Surrogate-model predictions

estimated r²SCAN+rVV10 predicts that R-3m RbNdSe2(0001) on I-42d CuPN2(100) has an interfacial work of separation of 0.8 J m-2.

estimated r²SCAN+rVV10 gives Fm-3m Rh(111) on C2/m TaTe2(20-1) an interfacial work of separation of 1.8 J m-2.

estimated r²SCAN+rVV10 predicts that a film of cubic ZrMo₂ (110) on orthorhombic CoB (001) has an interfacial work of separation of 4.8 J m-2.

estimated r²SCAN+rVV10 predicts that Pm-3m TbHg(110) on I4/mmm Cs2HgO2(110) (remark: this method failed a lab check: work of separation) has an interfacial work of separation of 1.6 J m-2.

estimated r²SCAN+rVV10 gives a film of face-centered cubic Pd (110) on cubic CsPbF₃ (110) (remark: this method failed a lab check: work of separation) an interfacial work of separation of 0.9 J m-2.

estimated r²SCAN+rVV10 predicts that P-3m1 BaMg2P2(0001) on P4/nmm BiOCl(001) has an interfacial work of separation of 0.5 J m-2.

estimated r²SCAN+rVV10 gives a film of trigonal TiSe₂ (0001) on hexagonal Li₃P (0001) (remark: this method failed a lab check: work of separation) an interfacial work of separation of 0.6 J m-2.

estimated r²SCAN+rVV10 gives a film of cubic LuRh₂ (110) on hexagonal Ti (0001) an interfacial work of separation of 5.2 J m-2.

estimated r²SCAN+rVV10 gives Ir (001) bonded to NbB (010) (remark: this method has passed no lab check, and failed one on pairs that react) an interfacial work of separation of 5.9 J m-2.

estimated r²SCAN+rVV10 gives a film of cubic ScAl₃ (110) on cubic LaMg (110) an interfacial work of separation of 2.4 J m-2.

estimated r²SCAN+rVV10 predicts that a film of tetragonal TaMoN (001) on rhombohedral HgIn (10-14) has an interfacial work of separation of 1.3 J m-2.

estimated r²SCAN+rVV10 gives a film of cubic LuMg (111) on SiC (111)B [F-43m] (remark: this method failed a lab check: work of separation) an interfacial work of separation of 3.8 J m-2.

estimated r²SCAN+rVV10 gives a film of cementite-type Cr₃C (010) on α-Ti₃SiC₂ (0001) an interfacial work of separation of 5.9 J m-2.

estimated r²SCAN+rVV10 predicts that F-43m TiCoSb(110) on Fm-3m K2Te(111) has an interfacial work of separation of 0.5 J m-2.

estimated r²SCAN+rVV10 gives a film of tetragonal TaAs (001) on orthorhombic PdGe (111) an interfacial work of separation of 3.3 J m-2.

estimated r²SCAN+rVV10 gives a film of orthorhombic SrSn (010) on γ-Ni (110) an interfacial work of separation of 2 J m-2.

estimated r²SCAN+rVV10 gives Fm-3m Pd(100) on F-43m YNiBi(110) (remark: this method failed a lab check: work of separation) an interfacial work of separation of 3.2 J m-2.

estimated r²SCAN+rVV10 gives a film of tetragonal CuInSe₂ (110) on half-Heusler LiAlGe (110) an interfacial work of separation of 1.5 J m-2.

estimated r²SCAN+rVV10 gives a film of hexagonal WC (10-10) on orthorhombic CaCl₂ (100) (remark: this method failed a lab check: work of separation) an interfacial work of separation of 0.2 J m-2.

estimated r²SCAN+rVV10 predicts that Fm-3m Au(111) on Fm-3m GeTe(111) (remark: this method failed a lab check: work of separation) has an interfacial work of separation of 1 J m-2.

estimated r²SCAN+rVV10 gives a film of cubic ScSe (100) on face-centered cubic Al (100) an interfacial work of separation of 1.5 J m-2.

estimated r²SCAN+rVV10 predicts that a film of orthorhombic LaYO₃ (100) on rhombohedral CuRhO₂ (11-20) has an interfacial work of separation of 1.8 J m-2.

estimated r²SCAN+rVV10 gives a film of cubic ZrMo₂ (100) on cubic CaO (100) (remark: this method failed a lab check: work of separation) an interfacial work of separation of 1.4 J m-2.

estimated r²SCAN+rVV10 gives a film of anosovite-type Ta₃N₅ (110) on cubic MgAl₂O₄ (111) an interfacial work of separation of 2.4 J m-2.

estimated r²SCAN+rVV10 predicts that a film of hexagonal Cd (10-10) on half-Heusler YNiSb (110) (remark: this method failed a lab check: work of separation) has an interfacial work of separation of 1.6 J m-2.

estimated r²SCAN+rVV10 predicts that a film of hexagonal YSi₂ (11-20) on body-centered cubic Nb (111) has an interfacial work of separation of 3.1 J m-2.

estimated r²SCAN+rVV10 gives a film of hexagonal InGaO₃ (0001) on orthorhombic Bi₂TeO₅ (100) an interfacial work of separation of 0.6 J m-2.

estimated r²SCAN+rVV10 predicts that a film of fcc Cu (110) on tetragonal Mo₃B₂ (110) has an interfacial work of separation of 3.9 J m-2.

estimated r²SCAN+rVV10 predicts that a film of α-Li₃N (11-20) on orthorhombic MoO₃ (100) has an interfacial work of separation of 1.6 J m-2.

estimated r²SCAN+rVV10 gives a film of antifluorite Be₂C (111) on orthorhombic AgCu₂PS₄ (010) an interfacial work of separation of 0.6 J m-2.

estimated r²SCAN+rVV10 predicts that a film of rhombohedral LaCuO₂ (11-20) on orthorhombic Ba₃P₄ (100) has an interfacial work of separation of 0.8 J m-2.

estimated r²SCAN+rVV10 predicts that Fm-3m TiC(100) on Fd-3m MgRh2O4(100) (remark: this method failed a lab check: work of separation) has an interfacial work of separation of 2.6 J m-2.